Surrogate-model predictions

* P212121 BaSiO3(001) on P-1 Bi4O7(010): ML-r²SCAN+rVV10 with HSE06 band edges valence offset (film less substrate) -1.15 eV
* SrN₆ (011)/Cs₂O (0001) interface, lattice match 2: ML-r²SCAN+rVV10 with HSE06 band edges valence offset (film less substrate) -3.92 eV
* BeTe (110)/Mg₃NF₃ (100) interface: ML-r²SCAN+rVV10 with HSE06 band edges valence offset (film less substrate) 2.14 eV
* R-3 NaBiO3(0001) on I4/m Ga2Te5(100): ML-r²SCAN+rVV10 with HSE06 band edges valence offset (film less substrate) -1.16 eV
* AgCl (100)/KHgF₃ (100) interface: ML-r²SCAN+rVV10 with HSE06 band edges valence offset (film less substrate) 0.57 eV
* Na₂PtO₂ (011)/ZnGeP₂ (101) interface: ML-r²SCAN+rVV10 with HSE06 band edges valence offset (film less substrate) -0.31 eV
* Pa-3 MgTe2(110) on Fd-3m Ge(110), fit 2: ML-r²SCAN+rVV10 with HSE06 band edges valence offset (film less substrate) -1.05 eV
* Ba₂ZnAs₂ (010)/Ge (111) interface, lattice match 2: ML-r²SCAN+rVV10 with HSE06 band edges valence offset (film less substrate) -0.63 eV
* BaS (100)/YN (100) interface: ML-r²SCAN+rVV10 with HSE06 band edges valence offset (film less substrate) -1.38 eV
* CaS (100)/BaZnOS (110) interface: ML-r²SCAN+rVV10 with HSE06 band edges valence offset (film less substrate) -0.52 eV
* F-43m CdS(110) on Pm-3m SrTiO3(100): ML-r²SCAN+rVV10 with HSE06 band edges valence offset (film less substrate) 1.28 eV
* HgI₂ (001)/SrWO₄ (001) interface: ML-r²SCAN+rVV10 with HSE06 band edges valence offset (film less substrate) 1.83 eV